Compound	Symmetry	Case	Functional	Remark	Ionisation energy [eV]
Al₂O₆W(101)	P4₂/mnm, #136	from the bulk band edges	ML-HSE06	-	7.57
Cs₂O₂Sr(001)	Ibam, #72	from the bulk band edges	ML-r2SCAN	-	1.89
Co₇Na₃O₁₄(100)	Cm, #8	from the bulk band edges	ML-HSE06	-	4.61
Cr₂KO₈Sc(0001)	P3̄m1, #164	from the bulk band edges	ML-r2SCAN	-	6.62
O₆PdSbY(101̄2)	P3̄1c, #163	from the bulk band edges	ML-r2SCAN	-	7.30
Ba₂CuMoO₆(101̄)	P2₁/c, #14	from the bulk band edges	ML-r2SCAN+U	-	5.73
CaO₄Rb₂Zn(100)	P2₁/m, #11	from the bulk band edges	ML-HSE06	-	3.80
Ag₃KO₂(010)	Ibam, #72	from the bulk band edges	ML-HSE06	-	4.89
C₅H₇BClNO₂(100)	Pc, #7	from the bulk band edges	ML-HSE06	-	6.85
AcHTe	P-6m2	(21-31) surface, from the bulk band edges	ML-HSE06	-	4.96
O₇TcY₃(120)	Amm2, #38	from the bulk band edges	ML-HSE06	-	6.03
O₁₁Ta₂TeW₂(111)	C2/c, #15	from the bulk band edges	ML-r2SCAN	-	6.21
EuCl2	Pnma	(011) surface, from the bulk band edges	ML-HSE06	-	5.16
La7O5F11	C2	(100) surface, from the bulk band edges	ML-HSE06	-	6.52
SrCdTeS	R3m	(11-20) surface, from the bulk band edges	ML-r2SCAN+rVV10	-	4.61
Ca₂FFeO₃(001)	P4/nmm, #129	from the bulk band edges	ML-r2SCAN+U	-	4.66
Cd₂MgSe₃(120)	Cc, #9	from the bulk band edges	ML-r2SCAN	-	6.21
RaHo2PdO5	P4/mbm	(100) surface, from the bulk band edges	ML-r2SCAN	4f levels left out	3.10
MgMnO₇P₂(011)	P2₁/c, #14	from the bulk band edges	ML-HSE06	-	7.55
AlBi₁₅O₄₀Zr₈(101̄)	P1, #1	from the bulk band edges	ML-r2SCAN	-	5.28
LiRhSe₂(0001)	P3̄m1, #164	from the bulk band edges	ML-r2SCAN+rVV10	-	3.27
AgCuTe₃U(010)	C2/m, #12	from the bulk band edges	ML-r2SCAN+rVV10	-	4.91
F₅K₂Sc(001)	P4/mmm, #123	from the bulk band edges	ML-r2SCAN	-	6.55
CsLa5O8	P21/c	(11-1) surface, from the bulk band edges	ML-r2SCAN	-	4.53
HoRbSe₂(101̄4)	R3̄m, #166	from the bulk band edges	ML-r2SCAN+rVV10	4f levels left out	4.74
Cs2Li3AlO4	R3c	(01-12) surface, from the bulk band edges	ML-r2SCAN	-	2.98
BiInS₃(001)	Pnma, #62	from the bulk band edges	ML-HSE06	-	6.58
CrNb₂O₁₂SrZr₂(120)	I4̄, #82	from the bulk band edges	ML-HSE06	-	7.23
AgF₄Pd(010)	P2₁/c, #14	from the bulk band edges	ML-r2SCAN	-	7.10
BiNb2O7	P-1	(001) surface, from the bulk band edges	ML-r2SCAN	-	6.97
MgO₃Sn(011̄2)	R3̄, #148	from the bulk band edges	ML-HSE06	-	7.63
CuI₄La(001)	P4/nbm, #125	from the bulk band edges	ML-r2SCAN	-	5.85